ML estimates (not simulated directly).

ML-r2SCAN+rVV10 predicts that a film of Ir(111) on Al-terminated 211 MAX-structured Ta2AlC(0001) (remark: this method failed a lab check) has a contact angle (CA) of 45 degrees.
ML-r2SCAN+rVV10 predicts that a film of Pt3Sn(111) on HfO2(111) (baddeleyite type) (remark: this method failed a lab check) has a contact angle (CA) of 116 degrees.
ML-r2SCAN+rVV10 predicts that TiAl(101) on C(110) (diamond structure) (remark: this method failed a lab check) has a contact angle (CA) of 0 degrees.
ML-r2SCAN+rVV10 predicts that a film of Sn(100) on anti-rutile-structured Ti2N(101) (remark: this method failed a lab check) has a contact angle (CA) of 0 degrees.
ML-r2SCAN+rVV10 gives a film of Pt3Sn(111) on monazite-structured LaPO4(010) (remark: this method failed a lab check) a contact angle (CA) of 130 degrees.
ML-r2SCAN+rVV10 gives a film of Sb(0001) on CrB-structured TaB(101) (remark: this method failed a lab check) a contact angle (CA) of 0 degrees.
ML-r2SCAN+rVV10 gives Ag(111) on SnO2(101) (rutile structure) (remark: this method failed a lab check) a contact angle (CA) of 88 degrees.
ML-r2SCAN+rVV10 gives a film of Sn(100) on fluorite-structured ThO2(110) (remark: this method failed a lab check) a contact angle (CA) of 64 degrees.
ML-r2SCAN+rVV10 gives a film of Co(0001) on rock salt-structured TiC(001) (remark: this method failed a lab check) a contact angle (CA) of 73 degrees.
ML-r2SCAN+rVV10 predicts that a film of Ba(110) on Sn-terminated orthorhombic perovskite-structured CaSnO3(010) (remark: this method failed a lab check) has a contact angle (CA) of 0 degrees.
ML-r2SCAN+rVV10 gives a film of Au(001) on cubic perovskite-structured KMgF3(110) (remark: this method failed a lab check) a contact angle (CA) of 132 degrees.
ML-r2SCAN+rVV10 predicts that a film of Rh(111) on B-type pentoxide-structured Ta2O5(110) (remark: this method failed a lab check) has a contact angle (CA) of 118 degrees.
ML-r2SCAN+rVV10 predicts that a film of Rh(001) on V-terminated aluminium diboride-structured VB2(0001) (remark: this method failed a lab check) has a contact angle (CA) of 4 degrees.
ML-r2SCAN+rVV10 predicts that a film of Sn(100) on Mg-terminated aluminium diboride-structured MgB2(0001) (remark: this method failed a lab check) has a contact angle (CA) of 2 degrees.
ML-r2SCAN+rVV10 gives Ga(010) on Pb-ended PbTiO3(100) (tetragonal perovskite structure) (remark: this method failed a lab check) a contact angle (CA) of 124 degrees.
ML-r2SCAN+rVV10 predicts that Na(110) on Ta2O5(111) (B-type pentoxide structure) (remark: this method failed a lab check) has a contact angle (CA) of 0 degrees.
ML-r2SCAN+rVV10 gives a film of CuAu(101) on S-terminated 211 MAX-structured Ti2SC(0001) (remark: this method failed a lab check) a contact angle (CA) of 83 degrees.
ML-r2SCAN+rVV10 gives Pb(111) on BiOCl(001) (matlockite structure) (remark: this method failed a lab check) a contact angle (CA) of 109 degrees.
ML-r2SCAN+rVV10 gives a film of NiAl(110) on rock salt-structured LiF(110) (remark: this method failed a lab check) a contact angle (CA) of 135 degrees.
ML-r2SCAN+rVV10 gives Pb(001) on SrHfO3(001) (orthorhombic perovskite structure) (remark: this method failed a lab check) a contact angle (CA) of 80 degrees.
ML-r2SCAN+rVV10 gives a film of Na(110) on B-type pentoxide-structured Nb2O5(110) (remark: this method failed a lab check) a contact angle (CA) of 1 degrees.
ML-r2SCAN+rVV10 gives a film of Ru(0001) on CuAl2-structured Ta2Si(112) (remark: this method failed a lab check) a contact angle (CA) of 57 degrees.
ML-r2SCAN+rVV10 gives In(101) on Sn-ended CaSnO3(010) (orthorhombic perovskite structure) (remark: this method failed a lab check) a contact angle (CA) of 2 degrees.
ML-r2SCAN+rVV10 gives a film of Ir(111) on tugarinovite-structured MoO2(100) (remark: this method failed a lab check) a contact angle (CA) of 111 degrees.